Estimated by a model fitted to DFT

ML-predicted r²SCAN+rVV10 predicts that Ac (110) [Fm-3m] on top of LaRu2 (110) [Fd-3m] has a work of separation of 2.64 J/m².
ML-predicted r²SCAN+rVV10 predicts that PdSi (101) [Pnma] on top of GeF2 (011) [P212121] (remark: this method failed a lab check: work of separation) has a work of separation of 0.55 J/m².
ML-predicted r²SCAN+rVV10 gives PaIr3 (110) [Pm-3m] on top of Zr5Al3C (10-10) [P63/mcm] a work of separation of 5.01 J/m².
ML-predicted r²SCAN+rVV10 gives AlTi4N3 (0001) [P63/mmc] on top of PtP2 (100) [Pa-3] (remark: this method failed a lab check: work of separation) a work of separation of 4.5 J/m².